A fitted model's guesses for possibly hypothetical materials (not simulated directly)

Calculations on BaSiSr (space group Pnma, #62) with ML-r²SCAN yield a vibrational Helmholtz energy A_vib at 600 K of -226 meV/atom. Calculations on CoH9NO7P2Ta2 (space group P-1, #2) with ML-r2SCAN+U+rVV10 shifted to the HSE06 gap yield a V-number of 38.2. With ML-r2SCAN+rVV10, we obtain for AgGaGeSe4 (space group I-4, #82) (T/K = 300) a 4ph percentage of the scattering rate of heat-carrying modes of 14.7. Calculations on AlRh2Si2 (space group I4/mmm, #139) with ML-r²SCAN yield a lowest unscreened intraband plasma energy over electric-field directions of 4.28 eV. With ML-r²SCAN, we obtain for Ag3Be2AuSi2Se8 (space group P-4) a Fröhlich coupling constant α for holes of 0.89. With ML-HSE, we obtain for AgF22Hf3Li2Tl6 (space group C2/c, #15) a predicted min. direct gap (incl. SOC) of 2.26 eV. With ML-r2SCAN shifted to the HSE06 gap, we obtain for In2Cr3O12 (space group Pbcn) an optical absorption coefficient for vertical transitions at a wavelength of 589 nm of 0.0 per μm. Calculations on MoO6PrSc (space group Pnma, #62) with ML-r2SCAN shifted to the HSE06 gap yield a refractive index at 589 nm of 2.30. With ML-HSEsol, we obtain for Mg4Cd12Te15Se (space group Cm) a predicted band gap with SOC of 1.66 eV. With ML-r²SCAN, we obtain for MnMo4Nb3 (space group Pmmm, #47) a transverse wave speed c_T of 2.97 km/s. Calculations on AgGaSe4Sn (space group I-4, #82) (T/K = 300) with ML-r2SCAN+rVV10 yield a median relaxation time of heat-carrying phonons of 31.9 ps. With ML-r²SCAN, we obtain for Au9Pd2Pt8Sb4 (space group P-3m1, #164) an ε_2 at 5 eV excluding the intraband (Drude) term of 6.81.